Values estimated by a neural network for known or invented materials (not simulated directly)

ML-r²SCAN gives SnTi (Pbcm) a modulus of rigidity (G) of 44.9 GPa.
an ML model of a learned potential gives amorphous As22Ge6Se61S11 a ρ of 3.93 g/cc.